Machine-learning estimates, not calculations

## film of monoclinic molybdenum ditelluride (001) on BaCu2Se2 (001)
ML-predicted r2SCAN+rVV10 results
remark: this method failed a lab check: work of separation
work of separation per unit area: 0.49 J m-2

## P-62m NaO(10-10) on I4/mcm CsN3(112)
ML-predicted r2SCAN+rVV10 results
work of separation per unit area: 0.91 J m-2

## film of ZrNi3 (0001) on iron trigallide (111)
ML-predicted r2SCAN+rVV10 results
remark: this method failed a lab check: work of separation
work of separation per unit area: 3.21 J m-2

## film of copper zinc germanium sulfide (110) on copper aluminum disulfide (110)
ML-predicted r2SCAN+rVV10 results
work of separation per unit area: 0.91 J m-2